Calculated results with some random noise added

## HfO2 (Pca21), C on O's site
approximate hybrid DFT (HSE06) results
(3+/2+) thermodynamic transition level above the valence band edge: 2.93 eV